Properties predicted by machine learning for possibly hypothetical materials (not simulated directly)

Q: What does ML-RPBE give for the (103) surface of MnPd2Zn (P4/mmm)?
A: The OH adsorption energy (RPBE) is -0.35 eV.